Output of a DFT surrogate.

compound; space group; case; theory; remark; result
non-crystalline Si0.94Ca0.06OxNy (N/(N+O) = 0.38); -; -; ML-r²SCAN with HSE06's shift; "a learned potential made the glass; this method failed a lab check"; estimated E_Tauc 5.3 eV
NO2; P21/m; (100) surface; ML-r²SCAN+rVV10; -; IP 6.9 eV